Estimates, from a fitted model

ML-estimated thermal expansion coefficient [10⁻⁶/K]:
Co2B0.4O0.6 | 12
Y2.87Ca0.13GaO6 | 10
YBr | 20
Rh0.92Co0.08 | 9
La3P4Rh4 | 12
AlCeGe0.8Si0.2 | 14
Cr2SiNi (Fm-3m, No. 225) | 12
TlGaGeO4 | 8
Pb1.78Ca0.001C0.219O3 | 16
Cu2MnO4 | 9
Sn9Ni11Ba2 | 14
NiGe4 | 15
Bi3YCa4O10 | 11
Zn3Fe2S6O18 (P21/c) | 12
V3RbGe2O12 | 11
YBe13 | 9
Li0.4Ho0.6 | 20
Sr3Cr2Si3O12 | 8
Re2SnO6 | 4.4
In6SiSe10 | 12
Ru13Nb3S32 | 9
Li5NdO4 | 19
Zr2ErS | 10
Y0.1Zr0.9O1.962 | 9
CrCu2 | 15
Pt5V3 | 10
Mn2Sb0.9As0.1 | 28
W8Y3Rb3O30 | 10
Ho2Na3Br9 | 29